Rough figures, taken from calculations and perturbed at random

compound  space group  system  functional  result
o-HfO2  Pca21  La-on-Hf substitution in the first coordination shell of Ta occupying one Hf site  approximate HSE06  position of the +1/0 level above the VBM 0.82 eV
alpha-Al2O3  R-3c  lanthanum on the aluminum site next to lanthanum replacing an aluminum atom  approximate HSE06  thermodynamic +2/+1 level above the valence band 0.68 eV